Properties predicted by machine learning for real and hypothetical materials.

We ran ML-r2SCAN on In in Pd at 500 K and found that its grain-boundary segregation free energy ΔG_seg is -0.12 eV.
We ran ML-r2SCAN on Fe7ZnN2 (space group Fm-3m) and found that its B0 is 192 GPa.
We ran ML-r2SCAN on AgNb(PO4)2 (space group Cm) and found that its electron effective mass is 2.29 m₀.
We ran ML-HSE06 on Ca3GeTe4 (space group P4/mmm) and found that its high-frequency dielectric constant ε∞ is 10.6.
When NaInAl2Cl8 (space group P-3) is calculated with ML-r²SCAN+rVV10, the electron effective mass is 1.00 m₀.
When CaF2(111) with a Cu3Au(111) overlayer is calculated with ML-r²SCAN+rVV10 with HSE06 band edges, the n-type barrier height is 4.10 eV.
When Mg on Li's site in Sn3LiGeO7 (space group P63) is calculated with ML-HSE06 (remark: further charges may be stable), the (+/0) charge transition level above the VBM is 2.62 eV.
When Ho10Ru10C19 (space group C2/m) is calculated with ML-r2SCAN (remark: 4f levels left out), the estimated band-gap energy is 0.00 eV.
We ran ML-r²SCAN+U on a (001)-oriented surface of Ni(VO)2(GeO4)2 (space group P2_1/c) and found that its surface energy γ is 0.84 J/m².
We ran ML-r²SCAN with HSE06's shift on ZnGeSe glass (atomic ratio Zn:Ge:Se = 25:24:51) (remark: a learned potential made the glass; this method failed a lab check) and found that its estimated Tauc bandgap Eg is 1.41 eV.
When AsSe glass (atomic ratio As:Se = 14:86) is calculated with ML-HSE06 (remark: a learned potential made the glass), the estimated band gap (tail states excluded) is 2.17 eV.
When Cd2SeTe(110) covered by Ta3Sb is calculated with ML-r²SCAN with HSE06 band edges (remark: this method failed a lab check), the n-type barrier height is -0.06 eV.
When RbNbTeO6 (space group Imma) is calculated with ML-r2SCAN, the G is 90 GPa.
When a (110)-oriented surface of lanthanum cuprate (space group P4/ncc) is calculated with ML-r2SCAN, the ionization potential (IP) is 3.71 eV.
When N vacancy in LaAl7N8 (space group I-4) is calculated with ML-r²SCAN with HSE06 band edges (remark: further charges may be stable), the (0/-) charge transition level above the VBM is 3.88 eV.
We ran ML-DD-RSH-CAM with spin-orbit coupling on Rb7Mg7Te14Au7Xe (space group P1) and found that its estimated band-gap energy is 2.27 eV.